Calculated results with some random noise added

formula & symmetry & case & method & remark & result \\
\hline
monoclinic hafnium oxide & - & Sn atom occupying a Hf lattice site complexed with a Cu interstitial defect (Sn(Hf)–Cuᵢ) & approximate HSE06 & some electrons of Sn_Hf–Cu_i(-3) may be the host's own; the host may rearrange around Sn_Hf–Cu_i(-3) & binding energy of the complex (positive means attraction) for Sn(Hf)²⁻ + Cuᵢ⁻ ⇌ (Sn(Hf)–Cuᵢ)³⁻ -0.19 eV \\
HfZrO4 & Pc & Mg on Hf's site next to N on O's site, an ordered alloy & approximate HSE06 & - & (-/3-) CTL above the VBM 2.52 eV \\